{"compound": "RbNa3Br4", "space_group": "I-42m", "method": "ML-r2SCAN+rVV10", "hole effective mass in the ab plane [m0]": 3.1}
{"compound": "Na3Ag3As2", "space_group": "R-3m", "method": "ML-DFT-r2SCAN", "hole effective mass in the ab plane [m0]": 0.3}
{"compound": "Br5Fr3Pd", "space_group": "R3m", "method": "ML-r2SCAN+rVV10", "hole effective mass in the ab plane [m0]": 11}
{"compound": "Br3Cs2Li", "space_group": "P-3m1", "method": "ML-r2SCAN+rVV10", "hole effective mass in the ab plane [m0]": 4}
{"compound": "B2Cs3Nb3O12", "space_group": "P31m", "method": "ML-DFT-r2SCAN", "hole effective mass in the ab plane [m0]": 7}
{"compound": "Ce4ThO10", "space_group": "I4/m", "method": "ML-DFT-r2SCAN", "hole effective mass in the ab plane [m0]": 2.1}
{"compound": "Br2F4PtRb2", "space_group": "I4/mmm", "method": "ML-DFT-r2SCAN", "hole effective mass in the ab plane [m0]": 4}
{"compound": "BaCuF6H30Si21", "space_group": "R3", "method": "ML-r2SCAN+rVV10", "hole effective mass in the ab plane [m0]": 5}